# Values estimated by a neural network for known or invented materials

Ba-Rh-Bi compound BaRh4Bi12 (space group Im-3) / ML-r2SCAN+rVV10 / shear modulus G 37.0 GPa
LiNb3O8 (space group Pmmn) / ML-DFT (r2SCAN) / shear modulus G 37.6 GPa
Pu-Cu compound PuCu2 (space group Imma) / ML-DFT (r2SCAN) / shear modulus G 28.6 GPa
Sc-Pt-Ga compound Sc4PtGa12 (space group Im-3m) / ML-DFT (r2SCAN) / shear modulus G 55 GPa
Si2N3H (space group Cmc21) / ML-DFT (r2SCAN) / shear modulus G 99 GPa
LiLaPd6B (space group P4/nmm) / ML-DFT (r2SCAN) / shear modulus G 47.5 GPa
Rh6Sb (rhodium antimonide) (space group P-31m) / ML-DFT (r2SCAN) / shear modulus G 98 GPa
Cd3O2S (space group Imm2) / ML-DFT (r2SCAN) / shear modulus G 15.2 GPa
Ca3SiV4O12 (space group Pm) / ML-r2SCAN+U / shear modulus G 104 GPa
Y6Ti2GeS3O12 (space group P2) / ML-DFT (r2SCAN) / shear modulus G 62 GPa
Ta-Ir-Zn compound TaIr2Zn (space group Fm-3m) / ML-DFT (r2SCAN) / shear modulus G 71 GPa
Cu2NiO3 (copper nickel oxide) (space group C2/c) / ML-r2SCAN+U / shear modulus G 61 GPa
Ca-Zn-Pb compound Ca2Zn3Pb6 (space group Cmcm) / ML-DFT (r2SCAN) / shear modulus G 14.2 GPa
PbSiO3 (space group Fd-3m) / ML-r2SCAN+U / shear modulus G 102 GPa
CaEuAuBi (space group F-43m) / ML-r2SCAN+rVV10 / shear modulus G 25.2 GPa
CdSiS3 (space group R-3) / ML-r2SCAN+rVV10 / shear modulus G 23.1 GPa
Sc17SbMo2TcO36 (space group P1) / ML-DFT (r2SCAN) / shear modulus G 81 GPa
CeZnCd (space group P63/mmc) / ML-DFT (r2SCAN) / shear modulus G 27.9 GPa
Hf3O3N2 (space group Cm) / ML-DFT (r2SCAN) / shear modulus G 82 GPa
Sr-Sc-Ni compound SrSc4Ni5 (space group P4/mmm) / ML-DFT (r2SCAN) / shear modulus G 40.1 GPa
KTaSe2 (space group P63/mmc) / ML-r2SCAN+rVV10 / shear modulus G 44.7 GPa
Ni-Pd-Pt compound Ni3PdPt2 (space group P4/mmm) / ML-DFT (r2SCAN) / shear modulus G 93 GPa
Mo3GaSi5 (molybdenum gallium silicide) (space group Fdd2) / ML-DFT (r2SCAN) / shear modulus G 155 GPa
Y4Cr23Ga3Pt18 (space group Pmmm) / ML-DFT (PBEsol) / shear modulus G 92 GPa